Machine-learning estimates, not calculations

Task: estimate the ML-r²SCAN+rVV10 result for I4/mcm Fe2B(001) on P41212 SiO2(001) (remark: this method failed a lab check: work of separation).
Answer: work of separation per unit area 2.47 J/m²

Task: estimate the ML-r²SCAN+rVV10 result for Ti₈C₅(011̄2) grown on TaMoN(001).
Answer: work of separation per unit area 4.29 J/m²

Q: What does ML-r²SCAN+rVV10 give for P213 RhSi(100) on Pnnm OsSb2(101) (remark: this method failed a lab check: work of separation)?
A: The work of separation per unit area is 2.35 J/m².

Task: estimate the ML-r²SCAN+rVV10 result for tantalum dioxide (110) grown on nickel arsenide (101̄1).
Answer: work of separation per unit area 1.35 J/m²

Task: estimate the ML-r²SCAN+rVV10 result for tantalum carbide (100) grown on lead(100).
Answer: work of separation per unit area 1.03 J/m²

Q: What does ML-r²SCAN+rVV10 give for tantalum nitride (101̄0) (P6̄m2) grown on palladium diantimonide (100)?
A: The work of separation per unit area is 0.79 J/m².

Task: estimate the ML-r²SCAN+rVV10 result for a Pt₃Sn(111)/ruthenium diboride (210) stack (remark: this method has passed no lab check, and failed one on pairs that react).
Answer: interface separation energy 3.25 J/m²

Task: estimate the ML-r²SCAN+rVV10 result for F-43m NiMnSb(110) on Fm-3m CoSi2(110).
Answer: work of separation per unit area 2.8 J/m²